ML estimates (not calculations):

| Formula | Symmetry | Case | Method | Result |
|---|---|---|---|---|
| MnThO3 | R-3 | - | ML-r²SCAN+U | incompressibility 137 GPa |
| MgFe3O5 | Cmcm | at 300 K | ML-r²SCAN+U | lattice contribution to thermal conductivity in the isotopically pure limit 5.9 W/(m K) |